Ba₈Mg₃Ag₃Rh in I-4 | ML-r2SCAN | compression modulus 16.8 GPa
Mg4Zn in I4/m | ML-r2SCAN | compression modulus 44.6 GPa